GaTi$_{8}$Ge$_{2}$ in Immm by ML-r2SCANh -> estimated VBM–CBM gap 0.00 eV
Fe$_{4}$Mn$_{2}$CuO$_{11}$ in Cc, (010) facet by ML-r2SCAN+U -> valence band maximum below the vacuum level 6.24 eV